Machine-learning estimates, not calculations

Compound	Theory	Work of separation [J/m²]
Na3AgO2(110) [Ibam] on top of ZnTe(100) [F-43m]	ML-estimated r²SCAN+rVV10	1